Estimates for ideal, clean interfaces

Compound & Method & Work of separation W_sep [J/m^2] \\
\hline
tetragonal InGaP2 (112) [zincblende (110)] covered by tetragonal CuGaS2 (101) & estimated r2SCAN+rVV10 & 0.97 \\